{"formula": "AgPd2F5", "sg": "C2/m, #12", "xc": "ML-DFT-r2SCAN", "hole mass [m_e]": 2.3}
{"formula": "AgAu4Zn8", "sg": "Pmm2, #25", "xc": "ML-DFT-PBEsol", "energy of formation [eV per atom]": -0.1}
{"formula": "Be3WN4", "sg": "P-3m1, #164", "case": "Ga at the Be position", "xc": "an ML model of the study of a defect (r²SCAN, against HSE06's band edges, with one trapped carrier's self-interaction removed)", "remark": "further charges may be stable", "defect's formation energy in mid-gap, under the growth that favours it [eV]": 0.5}
{"formula": "Sr3CoRhO6", "sg": "C2/c, #15", "case": "(110)-oriented surface, from the bulk band edges", "xc": "ML-DFT-r2SCAN", "ionization potential [eV]": 2.9}
{"formula": "crystalline Zr3Ti in contact with Al2O3", "xc": "ML-DFT-r2SCAN", "remark": "a learned potential made the glass", "unrelaxed work of separation [J/m²]": 4.1}
{"formula": "Ni3Mo on amorphous Al2O3", "xc": "ML-DFT-r2SCAN", "remark": "a learned potential made the glass", "unrelaxed work of separation [J/m²]": 1.5}
{"formula": "In2MoO6", "sg": "P4_2/mnm, #136", "case": "(102)-oriented surface, from the bulk band edges", "xc": "ML-DFT-HSE06", "ionization potential [eV]": 8.3}
{"formula": "Li2ZnH4", "sg": "Pnma, #62", "xc": "ML-DFT-r2SCAN", "hole mass [m_e]": 1.2}